CuAlGeS4 (space group I-4), Ni on Cu's site
functional: ML-r2SCAN with HSE06 band edges
remark: further charges may be stable
(-/0) defect level above the top of the valence band: 2.51 eV

WS2 (space group R3m), Nb on W's site
functional: ML-DFT-HSE06
remark: further charges may be stable
(-/0) defect level above the top of the valence band: 0.08 eV

AlInSi2S6 (space group P1, #1), S-on-In antisite
functional: ML-r2SCAN with HSE06 band edges
remark: further charges may be stable
(-/0) defect level above the top of the valence band: 1.03 eV

HgCu2SiSe2S2 (space group Fmm2, #42), N dopant on a Se site
functional: ML-DD-RSH-CAM
remark: further charges may be stable
(-/0) defect level above the top of the valence band: 0.88 eV

SbTe4As3S2 (space group R-3m, #166), S-on-As antisite
functional: ML-r2SCAN+rVV10 with HSE06 band edges
remark: further charges may be stable
(-/0) defect level above the top of the valence band: 0.12 eV

Ga7AlSb8 (space group F-43m), C on Sb's site
functional: ML-DFT-HSE06
remark: further charges may be stable
(-/0) defect level above the top of the valence band: 0.02 eV

ZrAc2N2S2 (space group I4/mmm, #139), missing Ac atom
functional: ML-DFT-HSE06
remark: further charges may be stable
(-/0) defect level above the top of the valence band: 0.24 eV

CdS (cadmium sulfide) (space group R3m, #160), missing S atom
functional: ML-DD-RSH-CAM
remark: further charges may be stable
(-/0) defect level above the top of the valence band: 3.04 eV

Mg3S2Se (space group Cc), F on Se's site
functional: ML-r2SCAN+rVV10 with HSE06 band edges
remark: further charges may be stable
(-/0) defect level above the top of the valence band: 3.53 eV

SiO2 (space group P3221, #154), B dopant on a Si site
functional: ML-PBE0
remark: further charges may be stable
(-/0) defect level above the top of the valence band: 2.53 eV

Sr3Sb14 (space group P21/c), Si on Sb's site
functional: ML-DFT-HSE06
remark: further charges may be stable
(-/0) defect level above the top of the valence band: 0.11 eV

monoclinic double perovskite NbInSr2O6, Pm dopant on a Sr site
functional: ML-r2SCAN with HSE06 band edges
remark: further charges may be stable; 4f levels left out
(-/0) defect level above the top of the valence band: 4.75 eV

C10H20O4 (space group P-1, #2), missing O atom
functional: ML-r2SCAN with HSE06 band edges
remark: further charges may be stable
(-/0) defect level above the top of the valence band: 6.23 eV

Ca3Al2P4 (space group C2/c), Gd on Ca's site
functional: ML-DD-RSH-CAM
remark: further charges may be stable; 4f levels left out
(-/0) defect level above the top of the valence band: 2.14 eV

GaP (gallium phosphide) (space group P63mc, #186), Mn dopant on a Ga site
functional: ML-r2SCAN with HSE06 band edges
remark: further charges may be stable
(-/0) defect level above the top of the valence band: 0.39 eV

Bi2AsTe2 (space group C2/m, #12), missing As atom
functional: ML-DFT-HSE06
remark: further charges may be stable
(-/0) defect level above the top of the valence band: 0.26 eV

In2Ba4Te2Se5 (space group P4/mbm, #127), Br dopant on a Te site
functional: ML-DFT-HSE06
remark: further charges may be stable
(-/0) defect level above the top of the valence band: 1.84 eV

LiDyS2 (space group R-3m), S vacancy
functional: ML-DD-RSH-CAM
remark: further charges may be stable; 4f levels left out
(-/0) defect level above the top of the valence band: 3.56 eV

GeSe2 (space group P21/c, #14), Cl dopant on a Se site
functional: ML-DFT-HSE06
remark: further charges may be stable
(-/0) defect level above the top of the valence band: 1.53 eV

Ga4GeSb2Te (space group I-42m), Cr on Ga's site
functional: ML-r2SCAN+rVV10 with HSE06 band edges
remark: further charges may be stable
(-/0) defect level above the top of the valence band: 0.46 eV

Ga3AlP4 (space group P-43m), Fe on Ga's site
functional: ML-DFT-HSE06
remark: further charges may be stable
(-/0) defect level above the top of the valence band: 0.78 eV

NaNb3O8 (sodium niobium oxide) (space group Cmcm, #63), N dopant on an O site
functional: ML-r2SCAN with HSE06 band edges
remark: further charges may be stable
(-/0) defect level above the top of the valence band: 1.51 eV

CuZn2AlTe4 (copper zinc aluminum telluride) (space group I-42m, #121), Li dopant on a Zn site
functional: ML-DFT-HSE06
remark: further charges may be stable
(-/0) defect level above the top of the valence band: 0.05 eV

BeSiAs2 (space group I-42d, #122), As-on-Si antisite
functional: ML-r2SCAN with HSE06 band edges
remark: further charges may be stable
(-/0) defect level above the top of the valence band: 1.55 eV

ordered Mg0.75Zn0.25O (space group P-43m, #215), N dopant on an O site
functional: ML-DFT-HSE06
remark: further charges may be stable
(-/0) defect level above the top of the valence band: 2.75 eV

Si3N4 (space group P31c, #159), Cr dopant on a Si site
functional: ML-r2SCAN with HSE06 band edges
remark: further charges may be stable
(-/0) defect level above the top of the valence band: 3.24 eV

BaTe (space group Fm-3m), Na on Ba's site
functional: ML-DFT-HSE06
remark: further charges may be stable
(-/0) defect level above the top of the valence band: 0.17 eV

RbTeCN (space group Pnma, #62), missing C atom
functional: ML-r2SCAN+rVV10 with HSE06 band edges
remark: further charges may be stable
(-/0) defect level above the top of the valence band: 2.54 eV

ordered Mg0.2Cd0.8S (space group I-4, #82), N dopant on a S site
functional: ML-r2SCAN+rVV10 with HSE06 band edges
remark: further charges may be stable
(-/0) defect level above the top of the valence band: 0.78 eV

γ-Sr2GeSe4, Zn dopant on a Ge site
functional: ML-DFT-HSE06
remark: further charges may be stable
(-/0) defect level above the top of the valence band: 0.92 eV

Mg2PN3 (space group Cmc21, #36), Na dopant on a Mg site
functional: ML-DFT-HSE06
remark: further charges may be stable
(-/0) defect level above the top of the valence band: 0.43 eV

Cu2MnHfS4 (space group I-42m), N on Hf's site
functional: ML-r2SCAN with HSE06 band edges
remark: further charges may be stable
(-/0) defect level above the top of the valence band: 1.02 eV